Neural-network predictions for known or invented materials (not calculations).

SrMn2(P2O7)2 in P2/c was studied in ML-HSE06, where its electronic dielectric constant equals 2.93. Within ML-r²SCAN, amorphous indium hafnium titanium tungsten oxide (Hf/(In+Hf+Ti+W) = 0.08, Ti/(In+Hf+Ti+W) = 0.03, W/(In+Hf+Ti+W) = 0.03) (remark: a learned potential made the glass) is found to have a zero-frequency dielectric constant of 17.5. Within ML-HSE06, NaCuOTe in P4/nmm is found to have an estimated bandgap of 0.00 eV. the Mn-Pt-W compound Mn6Pt5W9 in P-1 was studied in ML-r²SCAN, where its enthalpy of formation equals -0.13 eV/atom. BaScTiSn2Rh2 in Fm-3m was studied in ML-r²SCAN, where its ħω_p equals 2.52 eV. Within ML-r²SCAN, the Y-Zn-In compound Y8ZnIn3 in P42/nmc is found to have a ħω_p of 1.65 eV. the scandium vanadium tungsten oxide ScVWO7 in P1 was studied in ML-r2SCAN+rVV10, where its hole effective mass equals 6.2 m0. Within ML-r2SCAN+rVV10, ordered CaHg0.5Zn0.5Bi in P-4m2 is found to have a G-modulus of 21.4 GPa. Within ML-r²SCAN, a neutral missing oxygen atom in potassium titanium oxide KTi2O4 in Pnma (oxygen chemical potential at its upper limit) is found to have a defect formation enthalpy ΔHf of 6.09 eV. Within ML-r2SCAN+rVV10, Na3Se4 in C2 is found to have a G-modulus of 10.7 GPa. Within ML-r2SCAN+rVV10, the cesium manganese cadmium chloride Cs3Mn2CdCl9 in P-3m1 is found to have a hole effective mass of 2.43 m0. BaNa2Be3Cd3SiO10 in P-1 was studied in ML-HSE06+D3, where its εs equals 11.0. the Cr-Au-Bi compound CrAu7Bi in R3m was studied in ML-r²SCAN, where its estimated bandgap equals 0.00 eV. Within ML-r2SCAN with HSE06 band edges, a missing selenium atom in ordered Cs2Te0.8Se0.2 in I4/m (at the chemical potential limit most favorable to the defect) (remark: further charges may be stable) is found to have a defect formation energy at mid-gap of -0.43 eV. the Ba-Ni-In compound BaNiIn4 in Cmcm was studied in ML-PBEsol, where its compression modulus equals 53 GPa. Within ML-r2SCAN+rVV10, a neutral missing tellurium atom in barium actinium zinc telluride BaAc2ZnTe5 in I4/mcm (tellurium chemical potential at its upper limit) is found to have a defect formation enthalpy ΔHf of 2.43 eV. the Pt2Te3(0001) (R-3m)/YPt3(100) (Pm-3m) interface, fit 3 was studied in ML-r2SCAN+rVV10 (remark: this method failed a lab check), where its work of separation equals 1.98 J m⁻². Within ML-r²SCAN, a CaGeP8O12F6(0 0 1) slab in P2/m is found to have an ionization potential (IP) of 6.66 eV. K4P12Ru3Pt2 in P3 was studied in ML-r²SCAN, where its estimated bandgap equals 0.47 eV. Within ML-HSE06, the cesium gallium antimonide Cs3GaSb2 in Ibam is found to have an estimated bandgap of 1.17 eV. The (1 1 0) surface of Ti-Y compound TiY in Pm-3m was studied in ML-r²SCAN, where its adsorption energy E_ads of Cl at the r2SCAN level equals -3.25 eV. The O–W antisite pair in WO3(N2O4) in P-4 (charge: 0) was studied in ML-r2SCAN+rVV10, where its E_f (close antisite pair) equals 7.23 eV. Within ML-r²SCAN, the lithium samarium indium sulfide LiSm6InS11 in P-4m2 is found to have a compression modulus of 73 GPa. La3WO6Cl3 in Pmmn was studied in ML-r²SCAN, where its εs equals 21.2.